# Predictions of a model fitted to DFT for known or invented materials (not first-principles results)

Within ML-DFT (r2SCAN), copper chromium selenophosphate (CuCrP₂Se₆) (space group C2) is found to have an estimated VBM–CBM gap of 0.78 eV.

Within ML-r²SCAN+rVV10, the (110) face of BeSiAsP (space group Cc) is found to have a surface energy per unit area of 1.33 J/m².

Within ML-r²SCAN with HSE06 band edges, the Oᵢ defect in scandium oxide (Sc₂O₃) (space group C2/m) (remark: further charges may be stable) is found to have a (0/−1) thermodynamic transition level above the valence band edge of 2.35 eV.

Within ML-r²SCAN, quasi-harmonic to first order, the magnesium copper boride Mg₂Cu₃B₂ (space group I4/mmm) is found to have a r²SCAN orientation-averaged coefficient of linear thermal expansion at 300 K of 14.9 ppm/°C.